Surrogate-model predictions

3C-SiC, Hf hopping between interstitial positions, charge state +2 by surrogate HSE06 hybrid DFT -> migration barrier 2.07 eV
θ-Al2O3, As hopping between interstitial positions, charge state 0 by estimated HSE06 hybrid DFT -> migration barrier 0.21 eV
ordered zinc blende InGaAs2, Sn hopping between interstitial positions, charge state +4 by ML-predicted r2SCAN meta-GGA -> migration barrier 1.4 eV
rutile GeO2, S hopping between interstitial positions, charge state +2 by estimated r2SCAN meta-GGA -> migration barrier 1.54 eV